Surrogate-model predictions

With surrogate r2SCAN+rVV10, we obtain for Pm-3m TbMg(100) on Pm-3m ScPt3(110) a separation work of 4.47 J/m^2. With surrogate r2SCAN+rVV10, we obtain for InP(110) deposited on KTbS2(10-14) a separation work of 0.57 J/m^2. With surrogate r2SCAN+rVV10, we obtain for P-6m2 TaN(11-20) on R-3m B(11-20) (remark: this method failed a lab check: work of separation) a separation work of 3.39 J/m^2. With surrogate r2SCAN+rVV10, we obtain for Ta(110) on top of GaPO4(01−12) (berlinite type) (remark: this method failed a lab check: a work of adhesion's change between two substrates) an ideal work of separation (W_sep) of 2.31 J/m^2. Calculations on MgO(100) deposited on Rb2S3(010) with surrogate r2SCAN+rVV10 yield a separation work of 0.4 J/m^2. Calculations on SnO2(110) deposited on SbI3(10-11) with surrogate r2SCAN+rVV10 yield a separation work of 0.61 J/m^2. Calculations on Cmcm TiSi2(010) on R-3m AgScO2(01-12) with surrogate r2SCAN+rVV10 (remark: this method failed a lab check: work of separation) yield a separation work of 1.65 J/m^2. With surrogate r2SCAN+rVV10, we obtain for V3Sb(110) deposited on Pt(110) a separation work of 7.07 J/m^2. With surrogate r2SCAN+rVV10, we obtain for Ti(10-10) deposited on MoB2(10-11) a separation work of 6.12 J/m^2. With surrogate r2SCAN+rVV10, we obtain for Ru4Si3(001) deposited on CoS2(100) a separation work of 2.3 J/m^2. With surrogate r2SCAN+rVV10, we obtain for Ti9Se2(100) deposited on RbTmO2(10-14) (remark: this method failed a lab check: work of separation) a separation work of 2 J/m^2. Calculations on Hf(10-11) deposited on In(101) with surrogate r2SCAN+rVV10 yield a separation work of 2.82 J/m^2.